K (110) coating on ZrO2 (100) (polar orthorhombic hafnia type)
functional: ML-r2SCAN+rVV10 with HSE06 band edges
n-SBH: 0.63 eV